Estimated by a model fitted to DFT

{"compound": "indium(001) [I4/mmm] deposited on KAs(001) [P2_12_12_1]", "method": "ML-predicted r2SCAN+rVV10", "remark": "this method failed a lab check: work of separation", "work of separation W_sep [J/m^2]": 0.5}
{"compound": "lithium telluride (111) [Fm-3m] deposited on titanium dioxide (112) [I4_1/amd]", "method": "ML-predicted r2SCAN+rVV10", "work of separation W_sep [J/m^2]": 0.5}